Rh$_2$CuGa$_3$Al$_3$Ce [R3m] | ML-DFT (PBEsol) | bulk modulus 119 GPa
C5H8ClN5O6 [P-1] | ML-r2SCAN+rVV10 | bulk modulus 18.4 GPa